Calculated results with some random noise added

| Compound | System | Theory | Result |
|---|---|---|---|
| bulk 2H-WSe2 | molybdenum in place of one tungsten atom paired with a H_i interstitial | approximate HSE06 | defect-pair binding energy for Mo_W(0) + H_i(+1) → Mo_W–H_i(+1) -0.05 eV |
| Hf0.5Zr0.5O2 in hafnia's polar orthorhombic form, with Hf and Zr in alternate (001) planes | Ga on Hf's site next to Si on Hf's site | approximate HSE06 | binding energy (positive if they attract) (between neutral defects) 1.38 eV |